Estimated by a model fitted to DFT

## wurtzite AlN (P6$_{3}$mc), pair made of Ga substituting for Al and Sn substituting for Al (Ga$_{Al}$–Sn$_{Al}$)
ML-HSE06 results
remark: shallow levels aren't counted
(+/-) charge transition level above the VBM: 4.49 eV

## cubic CaF$_{2}$ (Fm-3m), pair made of Be substituting for Ca and a Cr interstitial (Be$_{Ca}$–Cr$_{i}$)
ML-estimated HSE06 results
remark: shallow levels aren't counted
(+/0) charge transition level above the VBM: 5.96 eV

## zinc-blende GaP (F-43m), Mo diffusing interstitially, +1 charge state
ML-HSE06 results
migration barrier: 1.19 eV

## monoclinic HfO$_{2}$, pair made of Lu substituting for Hf and a Fe interstitial (Lu$_{Hf}$–Fe$_{i}$)
estimated HSE06 results
remark: shallow levels aren't counted
(-/2-) charge transition level above the VBM: 5.59 eV

## β-N$_{4}$Si$_{3}$, pair made of Mn substituting for Si and Ti substituting for Si (Mn$_{Si}$–Ti$_{Si}$)
ML-predicted HSE06 results
association energy (energy cost of separating the pair) for Mn$_{Si}^{+}$ + Ti$_{Si}^{0}$ -> (Mn$_{Si}$-Ti$_{Si}$)$^{+}$: 0.16 eV

## zinc-blende GaSb (F-43m), F diffusing interstitially, -1 charge state
estimated r2SCAN results
migration barrier: 1.05 eV

## cubic AlAs, pair made of Na substituting for Al and a vanadium interstitial
ML-HSE06 results
remark: shallow levels aren't counted
acceptor ionization energy (0/-): 1.45 eV

## bixbyite In$_{2}$O$_{3}$, pair made of Cl substituting for O and Ga substituting for O (Cl$_{O}$–Ga$_{O}$)
estimated HSE06 results
association energy (energy cost of separating the pair) for neutral pair from neutral constituents: 1.1 eV

## bromellite (BeO), pair made of B substituting for Be and Mg substituting for Be (B$_{Be}$–Mg$_{Be}$)
surrogate HSE06 results
association energy (energy cost of separating the pair) for B$_{Be}^{-}$ + Mg$_{Be}^{0}$ -> (B$_{Be}$-Mg$_{Be}$)$^{-}$: 0.75 eV

## hexagonal La2O3 (P-3m1), Ga on La's site next to N on O's site
ML-HSE06 results
remark: shallow levels aren't counted
(7+/5+) charge transition level above the VBM: 0.53 eV

## alpha-Al$_{2}$O$_{3}$ (R-3c), pair made of Si substituting for O and a vanadium interstitial
estimated HSE06 results
association energy (energy cost of separating the pair) for Si$_{O}^{2-}$ + vanadium$_{i}^{+}$ -> (Si$_{O}$-vanadium$_{i}$)$^{-}$: 2.43 eV

## ceria (CeO$_{2}$) (Fm-3m), pair made of Zr substituting for Ce and a Cr interstitial (Zr$_{Ce}$–Cr$_{i}$)
ML-estimated HSE06 results
association energy (energy cost of separating the pair) for Zr$_{Ce}^{0}$ + Cr$_{i}^{-}$ -> (Zr$_{Ce}$-Cr$_{i}$)$^{-}$: 0.6 eV